Formula; Space group; System; Method; Energy cost of swapping two nearby atoms [eV]
Fe5Si2Ge; I4/mcm; (Ge_Si + Si_Ge) defect complex, charge: 0; ML-r²SCAN; 0.00
La2RuRh3Si4; P-4m2; (Rh_Ru + Ru_Rh) defect complex, charge: 0; ML-r²SCAN; -0.14
titanium digermanide (TiGe2); P6222; (Ge_Ti + Ti_Ge) defect complex, charge: 0; ML-r²SCAN; 3.22
La4SnAs2S; Fmm2; As and Sn on each other's sites, charge: 0; ML-r2SCAN+rVV10; -0.02
Li2Cd4Ag4Hg2Te9; P21/m; (Cd_Te + Te_Cd) defect complex, charge: 0; ML-r²SCAN; 2.15
Ba2Tm3MgRu6; P63/mmc; (Ba_Mg + Mg_Ba) defect complex, charge: 0; ML-r²SCAN; 1.71
Ru2SnTe; Pmn21; (Ru_Te + Te_Ru) defect complex, charge: 0; ML-r²SCAN; 2.74
SrLaSiN3; Cc; (La_Sr + Sr_La) defect complex, charge: 0; ML-r²SCAN; 0.06
GaAlSb2; I-42d; (Al_Ga + Ga_Al) defect complex, charge: 0; ML-r2SCAN+rVV10; 0.05
CdSb2F8; P-42m; Cd and Sb on each other's sites, charge: 0; ML-r2SCAN+rVV10; 1.15
NiPdS3; P-1; (Ni_Pd + Pd_Ni) defect complex, charge: 0; ML-r²SCAN; 0.20
Li2CaTl2Ga2F12; P-1; (F_Ca + Ca_F) defect complex, charge: 0; ML-r²SCAN; 3.97
W5Pb3; I4/mcm; (Pb_W + W_Pb) defect complex, charge: 0; ML-r²SCAN; 2.03
olivine Mn2GeS4; -; (Ge_Mn + Mn_Ge) defect complex, charge: 0; ML-r²SCAN; 1.51
bismuth(III) sulfide (Bi2S3); C2/m; (Bi_S + S_Bi) defect complex, charge: 0; ML-r2SCAN+rVV10; 2.55
CuGaSeS; I212121; (Ga_Cu + Cu_Ga) defect complex, charge: 0; ML-r²SCAN; 0.91
Ba3Ca13; P-6m2; (Ba_Ca + Ca_Ba) defect complex, charge: 0; ML-r²SCAN; -0.15
TaMnGa; P-62m; (Mn_Ta + Ta_Mn) defect complex, charge: 0; ML-r²SCAN; 1.06
NpInSn; P63mc; In and Sn on each other's sites, charge: 0; ML-r²SCAN; 0.31
Ta3NbBi4O16; Pca21; (Bi_Nb + Nb_Bi) defect complex, charge: 0; ML-r²SCAN; 1.60
Co2LaSi; Fm-3m; Si and La on each other's sites, charge: 0; ML-r²SCAN; 2.59
Ta3AlB2; P63/mmc; (Al_Ta + Ta_Al) defect complex, charge: 0; ML-r²SCAN; 2.77
CaZn3O4; Pm-3n; (Zn_Ca + Ca_Zn) defect complex, charge: 0; ML-r²SCAN; 1.11
K3VF6; P21/c; interchange of one K atom and one V atom, charge: 0; ML-r2SCAN+U; 2.54
Sc3LaO7; P-1; (La_Sc + Sc_La) defect complex, charge: 0; ML-r²SCAN; 1.41
Co2PdGa; Fm-3m; (Co_Pd + Pd_Co) defect complex, charge: 0; ML-r²SCAN; 0.00
Sr3Ca13; Amm2; (Ca_Sr + Sr_Ca) defect complex, charge: 0; ML-r²SCAN; -0.11
Ti3ZnN; Pm-3m; Ti and Zn on each other's sites, charge: 0; ML-r²SCAN; 2.71
V2Ga; I4/mcm; Ga and V on each other's sites, charge: 0; ML-r²SCAN; 1.72
scheelite-type thulium vanadate; -; interchange of one Tm atom and one V atom, charge: 0; ML-r²SCAN; 4.80
Y2Zn6Ge3; P-62m; (Ge_Zn + Zn_Ge) defect complex, charge: 0; ML-r²SCAN; 0.96
Zr5Al4; P63/mcm; Al and Zr on each other's sites, charge: 0; ML-r²SCAN; 1.29